ML estimates for known or invented materials (not simulated directly).

ML-r2SCAN gives Co1 Ga5 Pd1 W2 in P-62m a net magnetic moment μ of 0.00 μ_B/atom.
ML-r2SCAN predicts that Fe8 Ti1 W1 Zn6 Zr4 in P4/nmm has a lowest plasmon energy of 16 eV.